Machine-learning estimates, not calculations

Crystal	Space group	System	Theory	Remark	+3/+1 ionization level above the VBM [eV]
zinc-blende GaAs	F-43m	Cl_As substitution paired with a lithium interstitial	ML-HSE06	shallow levels aren't counted	0.56